Machine-learning estimates for possibly hypothetical materials (not calculations).

| crystal | space group | case | theory | remark | result |
|---|---|---|---|---|---|
| ZnMo2O4 | Fd-3m | (311) surface | ML-r²SCAN | - | E$_{surf}$ 1.7 J m-2 |
| InGaO$_3$(11$\bar{2}$0) (P6$_3$/mmc) on top of InSe(0001) (R3m) | - | - | ML-r²SCAN+rVV10 | this method failed a lab check | ideal work of separation 0.4 J m-2 |
| amorphous gallium-germanium-arsenic-selenium (18 at.% Ga, 19 at.% Ge, 35 at.% As and 28 at.% Se) | - | - | ML-r²SCAN+rVV10 | a learned potential made the glass | E$_{form}$ -0.2 eV atom⁻¹ |
| Fm-3m MgO(100) on F-43m YNiSb(110) | - | - | ML-r²SCAN+rVV10 | this method failed a lab check | ideal work of separation 0.8 J m-2 |